Read every value below as a machine-learned estimate of what the stated method would give, not as a calculation or measurement. Some random noise has been added.

Turning to the Co(0001)/Al-ended LiAlO2(101) (γ-LiAlO2 structure) interface after the addition of H at a dose of 4.8e14 cm^-2 (remark: not checked against measurements), the ML-estimated r2SCAN work of adhesion (energy per area to part the interface into relaxed surfaces, leaving the impurity where the energy is lower) amounts to 1.2 J/m2.
Note on an extra Au atom between lattice sites as a nearest neighbour of Ge at a site normally held by B in zinc-blende BAs: neutral complex binding energy with ML-estimated HSE06 is about 1.01 eV.
With the ML-estimated HSE06 functional, the pair binding energy (neutral charge states, negative if unbound) for a pair of adjacent defects in θ-Al2O3 comprising the Cl_O substitutional defect and an extra F atom between lattice sites works out to 3.8 eV.
For the pair binding energy (energy of the isolated neutral defects minus that of the neutral pair) for the 1NN complex of substitutional Sn on the Ge site with one Pt atom in an interstitial position in quartz-type GeO2, the ML-estimated HSE06 value is about 1.3 eV.
